# Predictions of a model fitted to DFT for known or invented materials

| Compound | Symmetry | Method | Hole density of states mass [m_e] |
|---|---|---|---|
| Br$_{3}$Cl$_{3}$Cu$_{2}$Sn | P-1 | ML-r²SCAN+rVV10 | 7.6 |
| H$_{6}$KN$_{3}$Sr | C2/c | ML-DFT-r2SCAN | 5.9 |
| YbFe2O4Cl | P31 | ML-DFT-r2SCAN | 7.5 |
| Sc(BH4)3 | Fm-3c | ML-DFT-r2SCAN | 3.44 |